Machine-learning estimates, not calculations

* wurtzite GaN, complex of a single Be interstitial and Ti at a site normally held by Ga at nearest-neighbour separation: ML-estimated HSE06 binding energy of the pair in charge state +3 -0.85 eV